ScCu4As2 (space group R-3m) by ML-r²SCAN -> estimated bandgap 0.0 eV